compound, space group, method, remark, result
Be2ZnTe2O, #36, ML-r2SCAN+rVV10, -, effective mass (holes) 0.52 m₀
bilayer YHCl, -, ML-r2SCAN+rVV10, this method failed a lab check, interfacial work of separation 0.227 J m⁻²